Surrogate-model predictions

formula & functional & remark & work of separation [J/m²] \\
\hline
P4/nmm CaHBr(001) on F-43m CdTe(110) & ML-estimated r²SCAN+rVV10 & - & 0.17 \\
NbGe2(10-11) with a Ru(10-10) overlayer & ML-estimated r²SCAN+rVV10 & - & 4.09 \\
Fe2B(001) with a Sb(0001) overlayer & ML-estimated r²SCAN+rVV10 & - & 1.95 \\
Hf2Si(101) with a TaAs(001) overlayer & ML-estimated r²SCAN+rVV10 & - & 4.77 \\
HoRh(110) with a NbSi2(10-10) overlayer & ML-estimated r²SCAN+rVV10 & - & 3.48 \\
I4/mcm Ta2B(101) on Ibam Ti6Ge5(011) & ML-estimated r²SCAN+rVV10 & - & 4.34 \\
P-62m Pt2Ge(10-11) on Pm-3m YPt3(110) & ML-estimated r²SCAN+rVV10 & - & 3.47 \\
TmTl(111) with a NbIr3(111) overlayer & ML-estimated r²SCAN+rVV10 & - & 3.51 \\
Pd7Se2(001) with a NbSb2(001) overlayer & ML-estimated r²SCAN+rVV10 & - & 3.1 \\
Ag2BaGeS4(110) with a NbP(101) overlayer & ML-estimated r²SCAN+rVV10 & this method failed a lab check: work of separation & 1.62 \\
Fm-3m NaH(100) on P-3m1 CaMg2N2(10-11) & ML-estimated r²SCAN+rVV10 & - & 0.86 \\
CuInSe2(110) with a MgGeAs2(110) overlayer & ML-estimated r²SCAN+rVV10 & - & 1.26 \\